Learned estimates of DFT results for known or invented materials (not calculations):

| compound | theory | remark | Schottky barrier Φ_n [eV] |
|---|---|---|---|
| Pd2Ga/SiGe(100) interface | ML-r2SCAN with HSE06 band edges | this method failed a lab check | 0.75 |
| ZrTe3/Ge(111) interface | ML-r2SCAN with HSE06 band edges | this method failed a lab check | 0.52 |
| Ni3Sb/Ge(111) interface | ML-r2SCAN with HSE06 band edges | this method failed a lab check | 0.62 |
| TiIr3/Si(110) interface, with Se segregation | ML-r2SCAN with HSE06 band edges | this method failed a lab check | 0.47 |
| Ni2In3/diamond(100) interface | ML-r2SCAN with HSE06 band edges | this method failed a lab check | 4.44 |
| TaRu/α-Ga2O3(0001) interface | ML-r2SCAN with HSE06 band edges | this method failed a lab check | 0.43 |
| ScGe/InP(110) interface | ML-r2SCAN with HSE06 band edges | this method failed a lab check | 0.16 |
| Ca2N on AlGaN2(000-1) | ML-r2SCAN with HSE06 band edges | this method failed a lab check | 2.66 |